Machine-learning estimates, not calculations

ML-estimated HSE06 gives Ba on Zr's site next to F on O's site in monoclinic ZrO2 [P21/c] a complex binding energy for neutral defects (energy cost of separating the pair) of 4.1 eV.
ML-HSE06 gives the complex formed by a La dopant on a Hf site and a P dopant on an O site (LaHf–PO) in monoclinic hafnium oxide a complex binding energy for Fermi level in the middle of the gap (energy cost of separating the pair) of 0.06 eV.
surrogate HSE06 predicts that the complex formed by a Ge dopant on a Ga site and a Si dopant on an O site (GeGa–SiO) in monoclinic gallium oxide has a complex binding energy for Ge_Ga^{•} + Si_O^{•••••} ⇌ (Ge_Ga-Si_O)^{••••••} (energy cost of separating the pair) of -1.29 eV.
estimated HSE06 gives the complex formed by an Al dopant on a Si site and a Ge dopant on a Si site (AlSi–GeSi) in 3C-silicon carbide a complex binding energy for Fermi level at the valence band maximum (energy cost of separating the pair) of -0.05 eV.
estimated HSE06 gives the complex formed by an Al dopant on a Ce site and a Cl dopant on an O site (AlCe–ClO) in ceria (CeO2) a complex binding energy for Al_Ce^{•} + Cl_O^{•} ⇌ (Al_Ce-Cl_O)^{••} (energy cost of separating the pair) of 1.53 eV.
ML-estimated HSE06 predicts that the Ga–vacancy pair moving on the Ge sublattice in germanium [Fd-3m, No. 227] (diamond-cubic, 1+ charge state) has a migration barrier of 1.34 eV.
estimated HSE06 gives Be on C's site next to Ca on C's site in C [Fd-3m] (remark: shallow levels aren't counted) an E(2-/-) - E_VBM of 3.64 eV.
ML-estimated HSE06 gives the complex formed by a Mg dopant on a Zn site and an O self-interstitial (Mg_Zn–O_i) in IGZO [P2/m, No. 10] (an ordered alloy) (remark: shallow levels aren't counted) an E(+/2+) - E_VBM of 0.18 eV.
ML-estimated HSE06 gives the complex formed by a K dopant on an Al site and Cl in an interstitial position (K_Al–Cl_i) in theta-alumina [C2/m, No. 12] a complex binding energy for neutral defects (energy cost of separating the pair) of 2.62 eV.
surrogate r2SCAN predicts that the Lu–vacancy pair moving on the Zn sublattice in zinc sulfide [F-43m, No. 216] (zinc-blende, 1- charge state) has a migration barrier of 1.59 eV.
ML-predicted HSE06 gives the complex formed by a Sr dopant on a Si site and N in an interstitial position (Sr_Si–N_i) in α-quartz silica a complex binding energy for neutral defects (energy cost of separating the pair) of 3.71 eV.
ML-HSE06 predicts that the complex formed by a Na dopant on a Zr site and a Se dopant on an O site (NaZr–SeO) in HZO [Pc, No. 7] (an ordered alloy) (remark: shallow levels aren't counted) has an E(+/3+) - E_VBM of 1.42 eV.
ML-predicted HSE06 gives interstitial K next to interstitial Si in diamond cubic Si [Fd-3m] (remark: shallow levels aren't counted) an E(-/0) - E_VBM of 1 eV.
ML-estimated HSE06 gives the complex formed by a N dopant on an O site and a Sr dopant on a Zn site (NO–SrZn) in wurtzite zinc oxide a complex binding energy for N_O^{•••} + Sr_Zn^{×} + h⁺ ⇌ (N_O-Sr_Zn)^{••••} (energy cost of separating the pair) of 0.37 eV.
ML-estimated HSE06 predicts that the complex formed by a Mg dopant on a Ga site and a Nb dopant on a Ga site (MgGa–NbGa) in wurtzite gallium nitride [P6_3mc, No. 186] has a complex binding energy for Mg_Ga′ + Nb_Ga^{••} ⇌ (Mg_Ga-Nb_Ga)^{•} (energy cost of separating the pair) of 1.06 eV.
ML-estimated HSE06 gives C on O's site next to interstitial Cr in MgO [Fm-3m] a complex binding energy for neutral defects (energy cost of separating the pair) of 4.03 eV.
ML-predicted HSE06 gives the complex formed by a W dopant on a Ge site and C in an interstitial position (W_Ge–C_i) in zinc-blende SiGe (an ordered alloy) (remark: shallow levels aren't counted) an E(+/2+) - E_VBM of 0.04 eV.
ML-predicted r2SCAN predicts that He migration by the interstitial mechanism in AlAs [F-43m] (zinc-blende, charge 0) has a migration barrier of 0.9 eV.
surrogate HSE06 predicts that the complex formed by a F dopant on a N site and an Y dopant on a B site (FN–YB) in h-boron nitride [P6_3/mmc, No. 194] has a complex binding energy for F_N^{×} + Y_B^{×} ⇌ (F_N-Y_B)^{×} (energy cost of separating the pair) of 2.79 eV.
ML-estimated HSE06 predicts that the complex formed by a Mo dopant on an Al site and a Ta dopant on an Al site (MoAl–TaAl) in wurtzite aluminum nitride has a complex binding energy for Mo_Al′ + Ta_Al^{×} ⇌ (Mo_Al-Ta_Al)′ (energy cost of separating the pair) of 1.35 eV.
ML-HSE06 gives Ca on Be's site next to Re on Be's site in wurtzite BeO [P63mc] a complex binding energy for Ca_Be^{×} + Re_Be^{•} ⇌ (Ca_Be-Re_Be)^{•} (energy cost of separating the pair) of 0.25 eV.
estimated HSE06 predicts that a vacancy of Sn next to interstitial Mn in rutile SnO2 [P42/mnm] has a complex binding energy for Va_Sn′ + Mn_i^{••} ⇌ (Va_Sn-Mn_i)^{•} (energy cost of separating the pair) of 5.22 eV.
ML-estimated HSE06 gives As on Ti's site next to Mg on Ti's site in rutile TiO2 [P42/mnm] (remark: shallow levels aren't counted) an E(3-/-) - E_VBM of 2.87 eV.
ML-predicted r2SCAN gives Sr_i diffusion in hafnium silicate [I4_1/amd, No. 141] (zircon-type, 2+ charge state) a migration barrier of 0.61 eV.